compound, space group, system, theory, remark, result
platinum niobium oxide PtNbO4, "P2/c, no. 13", -, ML-r2SCAN+U, -, longitudinal sound speed 5.7 km/s
Ag2CdGeSe4, "I-42m, no. 121", -, ML-r2SCAN meta-GGA, -, hole polaron mass 0.6 m_e
Fe2CoPd intermetallic, "Pmmm, no. 47", -, ML-r2SCAN meta-GGA, "probably metallic, and in good metals electrons carry most of the heat", minimum lattice thermal conductivity 1.1 W/(m K)
I-4 Cu2ZnSnSe4(100) on Ia-3 AgPF6(100), -, -, ML-r2SCAN+rVV10, -, shortest distance across 2.5 Å
magnesium niobium nitride Mg2NbN3, "C2/c, no. 15", "Li_Mg defect, growth conditions most conducive to defect formation", ML-r2SCAN with HSE06 band edges, further charges may be stable, formation energy with Fermi level at valence band top (charge 0) 2.0 eV
strontium rhodium iridium oxide Sr2RhIrO6, "R3, no. 146", -, ML-r2SCAN meta-GGA, -, widest phonon gap 78 cm-1
AmB2F8, "C2/m, no. 12", -, ML-r2SCAN meta-GGA, -, Debye temperature 241 K
As2HfO12Sc2Si, "Imma, no. 74", V_O (q = 0) defect, ML-r2SCAN meta-GGA, -, change of the net moment by a vacancy 0.00 μB